Estimates, from a fitted model

Columns: ML-estimated band gap [electron volts]; ML-estimated bulk modulus [GPa]; ML-estimated melting point [K]; ML-estimated Young modulus [GPa]
Ga0.02TePb0.98: 0.33 40.5 1168 59
In4Ag6Ge2S13: 2.2 50 1159 46.1
ZnCr5O8: 3.0 208 2316 217
GeS0.6O0.4: 1.8 31.4 862 49.0
KCuSF: 1.8 33.0 800 43.5
Rb0.06Na0.94YbSe2: 1.9 46.6 1508 59
Eu2Y0.9Al0.1BrO4: 2.6 92 1985 112
GaSn0.04Ge0.96Te: 1.0 34.1 1029 51
ZnS4H6O16: 7.1 27.6 538 38.3
Ga6Si4Sn3Pb2O22: 3.9 70 1328 80
LiAl0.96Si0.04B14: 1.8 180 2042 405
La3.8Tb0.2SiO8: 5.5 126 2287 133
TlTeCl0.88Br2.12: 2.0 17.3 533 19.8
Cu2.09Ag0.91PtSe4: 0.51 63 958 52
Cs2Hf0.1Zr0.9Ag2Te4: 1.8 18.2 1181 26.8
Cu1.9Li0.1ZnSnS4: 1.5 70 1249 76